Surrogate-model predictions

formula, system, method, energy barrier for diffusion (excluding formation) [eV]
SiC, "diffusing Ti interstitials with charge +4, 4H", ML-predicted r2SCAN, 2.5